# Estimates from a network trained on simulations for materials that may not exist

ML-DFT-r2SCAN run on MgTaSbO6 (space group P-31c, #163) finished: m*_DOS,h = 11.8 mₑ
ML-r2SCAN+rVV10 run on ScHg6Bi3O12 (space group P21/c, #14) finished: m*_DOS,h = 3.19 mₑ
ML-DFT-r2SCAN run on Nb20WO53 (space group P4/m, #83) finished: m*_DOS,h = 7.0 mₑ
ML-r2SCAN+rVV10 run on RbAg2SbTe4 (space group P3221, #154) finished: m*_DOS,h = 1.06 mₑ
ML-r2SCAN+rVV10 run on CsCd3TeAs3 (space group Cm, #8) finished: m*_DOS,h = 1.11 mₑ
ML-DFT-r2SCAN run on CaSn4(AsO4)6 (space group P-1, #2) finished: m*_DOS,h = 11.1 mₑ
ML-r2SCAN+rVV10 run on Bi2ZnF6 (space group P-3m1, #164) finished: m*_DOS,h = 5.7 mₑ
ML-DFT-r2SCAN run on ordered BaSr1.5Ca0.5MgSi2O8 (space group P3m1, #156) finished: m*_DOS,h = 7.7 mₑ
ML-r2SCAN+rVV10 run on CuWSO6 (space group P-421m, #113) finished: m*_DOS,h = 6.3 mₑ
ML-DFT-r2SCAN run on RhSi2O(PO4)3 (space group P321, #150) finished: m*_DOS,h = 13.6 mₑ
ML-r2SCAN+U run on CsCaFe3F12 (space group C2/c, #15) finished: m*_DOS,h = 11.7 mₑ
ML-DFT-r2SCAN run on Ag2GeS3 (space group Imm2, #44) finished: m*_DOS,h = 1.64 mₑ
ML-DFT-r2SCAN run on YHgInS3 (space group Cmcm) finished: m*_DOS,h = 1.07 mₑ
ML-r2SCAN+rVV10 run on MnBi6S10 (space group R-3m, #166) finished: m*_DOS,h = 1.86 mₑ
ML-DFT-r2SCAN run on Rh4O3(BO3)2 (space group P21/c, #14) finished: m*_DOS,h = 7.2 mₑ
ML-r2SCAN+rVV10 run on Cs3Sc3US8 (space group R-3m) finished: m*_DOS,h = 8.2 mₑ